Machine-learning estimates, not calculations

Formula & Symmetry & System & Functional & Migration barrier [eV] \\
\hline
InGaZnO4 & P2/m & Pt migration by the interstitial mechanism, ordered crystalline, charge 0 & ML-estimated HSE06 & 1.19 \\